Estimated by a model fitted to DFT

{"formula": "Pm-3m ZrIr3(100) on Fd-3m Si(100)", "xc": "estimated r²SCAN+rVV10", "remark": "this method failed a lab check: work of separation", "work of separation [J/m²]": 5.9}
{"formula": "CuAu(101) on LiAlO2(100) (γ-LiAlO2 structure)", "xc": "estimated r²SCAN+rVV10", "remark": "this method failed a lab check: a work of adhesion's change between two substrates", "work of separation [J/m²]": 0.5}